Machine-learning estimates for known or invented materials (not first-principles results):

Task: estimate the ML-r2SCAN+rVV10 result for P63/mmc Nd(0001) on Cmcm Ta3N5(001) (remark: this method failed a lab check).
Answer: ideal work of separation 3.2 J m-2

Q: What does ML-r2SCAN+rVV10 give for the KF(100) [Fm3̄m]/NiSb₂(101) [Pnnm] interface (remark: this method failed a lab check)?
A: The ideal work of separation is 0.3 J m-2.

Q: What does ML-r2SCAN+rVV10 give for the BaHI(001) [P4/nmm]/AlInAs₂(112) [P4̄m2] [zincblende (110)] interface (remark: this method failed a lab check)?
A: The ideal work of separation is 0.2 J m-2.

Q: What does ML-r2SCAN+rVV10 give for the InGa₃N₄(010) [Cm] [wurtzite (11-20)]/Cr₃C(010) [Pnma] interface, lattice match 2 (remark: this method failed a lab check)?
A: The ideal work of separation is 4.3 J m-2.

Task: estimate the ML-r2SCAN+rVV10 result for the TiS₃(101̄) [P2₁/m]/SiO₂(101̄0) [P3₂21] interface (remark: this method failed a lab check).
Answer: ideal work of separation 1.0 J m-2

Task: estimate the ML-r2SCAN+rVV10 result for Fd-3m TiW(111) [bcc (111)] on Pnma Sb2Se3(101), fit 2 (remark: this method failed a lab check).
Answer: ideal work of separation 3.4 J m-2

Q: What does ML-r2SCAN+rVV10 give for the GeSb₂Te₄(0001) [R3̄m]/CuAlO₂(011̄2) [R3̄m] interface (remark: this method failed a lab check)?
A: The ideal work of separation is 0.4 J m-2.

Q: What does ML-r2SCAN+rVV10 give for the TaIr₃(111) [Pm3̄m]/Ba₂ZnAs₂(110) [Ibam] interface, lattice match 2 (remark: this method failed a lab check)?
A: The ideal work of separation is 1.5 J m-2.

Task: estimate the ML-r2SCAN+rVV10 result for the ZnSnF₆(011̄2) [R3̄]/Ca₂ZrTiO₆(100) [I4mm] [perovskite (110)] interface (remark: this method failed a lab check).
Answer: ideal work of separation 1.5 J m-2

Q: What does ML-r2SCAN+rVV10 give for Pm-3m NiAl(110) on Fm-3m KI(100) (remark: this method failed a lab check)?
A: The ideal work of separation is 0.3 J m-2.

Task: estimate the ML-r2SCAN+rVV10 result for the Ag(111) [Fm3̄m]/ScNiSb(110) [F4̄3m] interface, lattice match 3 (remark: this method failed a lab check).
Answer: ideal work of separation 1.9 J m-2

Q: What does ML-r2SCAN+rVV10 give for the SrHg(111) [Pm3̄m]/TiO₂(110) [P4₂/mnm] interface (remark: this method failed a lab check)?
A: The ideal work of separation is 1.7 J m-2.

Task: estimate the ML-r2SCAN+rVV10 result for the Th(110) [Fm3̄m]/RbLaSe₂(0001) [R3̄m] interface (remark: this method failed a lab check).
Answer: ideal work of separation 0.2 J m-2

Q: What does ML-r2SCAN+rVV10 give for R-3m PtTe(0001) on R3m GeTe(11-20) (remark: this method failed a lab check)?
A: The ideal work of separation is 0.4 J m-2.

Task: estimate the ML-r2SCAN+rVV10 result for the TmIn₃(100) [Pm3̄m]/Cu(110) [Fm3̄m] interface, lattice match 4 (remark: this method failed a lab check).
Answer: ideal work of separation 2.6 J m-2

Q: What does ML-r2SCAN+rVV10 give for the BaTe(100) [Fm3̄m]/Cu₂HgGeS₄(001) [I4̄2m] interface (remark: this method failed a lab check)?
A: The ideal work of separation is 0.6 J m-2.